Estimates, from a fitted model

# ML-estimated formation enthalpy [eV/atom]
MnZrK8O8: -2.05
Ni5O10As2: -1.44
Co2ZrSi: -0.67
MgV2: 0.08
La6Cl7: -2.00
tristrontium dinitride: -0.70
RePCl4: -0.79
Pb6Al10O21: -2.65
WMn2O5: -2.15
NdNa3Cl6: -2.33
potassium hexachlorohafnate(IV): -2.27
I3N: 0.35
CaFe2B2O7: -2.43
CuIn2Se3Br: -0.63
Cu7Se4: -0.19
Nb5Co: -0.06